These calculated values have been blurred a little, so none is exact

A vacant O site adjacent to Mg on the Hf sublattice in monoclinic HfO2 was studied in approximate HSE06, where its energy of the -1/-2 transition above the valence band top equals 5.01 eV.